Machine-learning estimates, not calculations

When Pmc2_1 AlGaN2(100) [wurtzite (11-20)] with a Pnma TlAgTe(100) overlayer is calculated with estimated r2SCAN+rVV10, the interface separation energy is 0.67 J/m^2. We ran estimated r2SCAN+rVV10 on R-3 CaSnF6(11-20) with a P6_3/mmc Mg(10-10) overlayer (remark: this method failed a lab check: work of separation) and found that its interface separation energy is 2.45 J/m^2. When Fm-3m BaS(100) with a Fm-3m LaMg3(100) overlayer is calculated with estimated r2SCAN+rVV10 (remark: this method failed a lab check: work of separation), the interface separation energy is 0.64 J/m^2. We ran estimated r2SCAN+rVV10 on P4/nmm PrOCl(001) with a P2_13 FeSi(100) overlayer and found that its interface separation energy is 0.58 J/m^2. We ran estimated r2SCAN+rVV10 on Pm-3m K3AuO(110) with a P4/mmm CoPt(100) overlayer (remark: this method failed a lab check: work of separation) and found that its interface separation energy is 1.59 J/m^2. When R-3m RbHoS2(10-11) with a C2/m As2Te3(100) overlayer is calculated with estimated r2SCAN+rVV10, the interface separation energy is 0.28 J/m^2. We ran estimated r2SCAN+rVV10 on P-3m1 BaMg2Sb2(10-11) with a Pm-3m CsHgF3(100) overlayer and found that its interface separation energy is 2.26 J/m^2. We ran estimated r2SCAN+rVV10 on Cmc21 ZrGeTe4(010) on P-3m1 MgI2(0001) and found that its interface separation energy is 0.15 J/m^2. When Im-3m Ta(100) with a Pm-3m HoRh(110) overlayer is calculated with estimated r2SCAN+rVV10, the interface separation energy is 3.7 J/m^2. When Fm-3m KBr(110) with a P-31c Ti3O(0001) overlayer is calculated with estimated r2SCAN+rVV10 (remark: this method failed a lab check: work of separation), the interface separation energy is 0.75 J/m^2. We ran estimated r2SCAN+rVV10 on P-43m Cu3VS4(100) with a Fm-3m HoS(100) overlayer (remark: this method failed a lab check: work of separation) and found that its interface separation energy is 1.21 J/m^2. When P6222 NbSi2(10-11) on Fm-3m Au(111) is calculated with estimated r2SCAN+rVV10, the interface separation energy is 2.74 J/m^2.